Properties predicted by machine learning for real and hypothetical materials (not first-principles results)

Cu(C$_{4}$H$_{4}$N$_{2}$)(SCN) [P2$_{1}$], substitutional oxygen impurity at the nitrogen site (O$_{\mathrm{N}}$) by ML-DD-RSH-CAM (remark: further charges may be stable) → (+/0) defect level above the top of the valence band 2.10 eV
CuAsP [P21/c] by ML-r²SCAN (remark: without LO-TO splitting) → ω$_{max}$(Γ) 424 cm-1
Be6SiGe3N6O5 [Cmc21] by ML-r²SCAN → high-frequency dielectric constant ε$_{∞}$ (r2SCAN) 3.90
Ti6N [P-3m1] by ML-r²SCAN → estimated E$_{g}$ 0.00 eV
In$_{0.1875}$Al$_{0.8125}$As$_{0.8125}$P$_{0.1875}$/SiGe (Ge fraction 0.15625) heterojunction (substrate: GaAs(110)) by ML-HSE06 + spin-orbit coupling (remark: this method failed a lab check) → valence band offset ΔE$_{v}$ (positive if lower in Si$_{0.84375}$Ge$_{0.15625}$) -0.48 eV
Hf$_{2}$Si/diamond(111) Schottky junction by ML-r²SCAN with HSE06 band edges (remark: this method failed a lab check) → φ$_{Bn}$ 4.12 eV
InAlP (In fraction 0.9375)/AlAsSb (Sb fraction 0.8125) heterojunction (substrate: GaAs$_{0.0625}$Sb$_{0.9375}$(001)) by ML-HSE06 + spin-orbit coupling (remark: this method failed a lab check) → conduction band offset ΔE$_{c}$ (positive if lower in In$_{0.9375}$Al$_{0.0625}$P) 0.79 eV
Mg$_{2}$AgGe(100) surface [P4/mmm] by ML-r²SCAN → DFT-r2SCAN CH$_{3}$ adsorption energy 0.47 eV
Ni$_{2}$In$_{3}$/GaN(10-10) Schottky junction by ML-r²SCAN with HSE06 band edges (remark: this method failed a lab check) → φ$_{Bn}$ 1.27 eV
Al$_{2}$WN$_{4}$ [Fd-3m] by ML-HSE06 with spin-orbit coupling where it matters, averaged at 300 K, over all directions → avg. m$_{h}$* at the HSE06 level 0.82 m_0
In$_{0.3125}$Ga$_{0.6875}$As$_{0.3125}$Sb$_{0.6875}$/In$_{0.125}$Al$_{0.875}$As$_{0.6875}$P$_{0.3125}$ heterojunction (substrate: GaSb(001)) by ML-HSE06 + spin-orbit coupling (remark: this method failed a lab check) → conduction band offset ΔE$_{c}$ (positive if lower in In$_{0.3125}$Ga$_{0.6875}$As$_{0.3125}$Sb$_{0.6875}$) 0.23 eV
Cs$_{3}$CdBr$_{5}$ [I4/mcm] by ML-r²SCAN+rVV10 → estimated E$_{g}$ 3.61 eV